Estimates for ideal, clean interfaces

| formula | method | remark | work of separation [J m⁻²] |
|---|---|---|---|
| PtIn2(110) on top of Hf2Si(001) | surrogate r2SCAN+rVV10 | - | 3.11 |
| MoC(10-10) on top of rhombohedral InSe(0001) | surrogate r2SCAN+rVV10 | this method failed a lab check: work of separation | 0.31 |
| Pa(110) on top of NiSi(001) | surrogate r2SCAN+rVV10 | - | 4.31 |
| P63/mmc Co(0001) on Pnma Co2Si(101) | surrogate r2SCAN+rVV10 | - | 4.55 |
| Nb(110) on top of Mo3Al2C(100) | surrogate r2SCAN+rVV10 | - | 4.73 |
| Ag2O(110) on top of KNdTe2(10-14) | surrogate r2SCAN+rVV10 | - | 1.36 |
| CoPt(100) on top of BiF3(010) | surrogate r2SCAN+rVV10 | this method failed a lab check: work of separation | 0.91 |
| Ti6Ge5(010) on top of LiBr(100) | surrogate r2SCAN+rVV10 | this method failed a lab check: work of separation | 0.52 |
| Fm-3m HfO2(110) on Fd-3m MgRh2O4(110) | surrogate r2SCAN+rVV10 | - | 2.44 |
| ScRh3(110) on top of BaO2(001) | surrogate r2SCAN+rVV10 | this method failed a lab check: work of separation | 3.16 |
| P-6m2 TaN(11-20) on Pm-3m LaMg(110) | surrogate r2SCAN+rVV10 | - | 2.88 |
| KCl(100) on top of Ba2HfS4(001) | surrogate r2SCAN+rVV10 | - | 0.31 |
| ZrC(100) on top of LaP(100) | surrogate r2SCAN+rVV10 | this method failed a lab check: work of separation | 0.97 |
| Au(110) on top of Yb(100) | surrogate r2SCAN+rVV10 | - | 3.18 |
| HfC(100) on top of Cu2ZnSiTe4(001) | surrogate r2SCAN+rVV10 | this method failed a lab check: work of separation | 1.02 |
| PdCoO2(0001) on top of SrHg(100) | surrogate r2SCAN+rVV10 | - | 4.61 |
| IrGe(011) on top of tetragonal HfO2(001) | surrogate r2SCAN+rVV10 | this method failed a lab check: work of separation | 1.01 |
| NbIr(101) on top of Ti5Si4(001) | surrogate r2SCAN+rVV10 | - | 4.22 |
| MgRh2O4(100) on top of GaSb(100) | surrogate r2SCAN+rVV10 | - | 2.88 |
| MgAu(110) on top of cubic CdS(110) | surrogate r2SCAN+rVV10 | this method failed a lab check: work of separation | 0.99 |
| Ni3Se2(10-11) on top of BaMoO3(100) | surrogate r2SCAN+rVV10 | - | 1.38 |
| Cmcm Ca3VN3(010) on P63/mmc MgMoN2(0001) | surrogate r2SCAN+rVV10 | - | 1.58 |
| AuSn(0001) on top of Na3As(0001) | surrogate r2SCAN+rVV10 | this method failed a lab check: work of separation | 1.84 |
| Bi2GeO5(110) on top of GaBO3(10-11) | surrogate r2SCAN+rVV10 | - | 0.79 |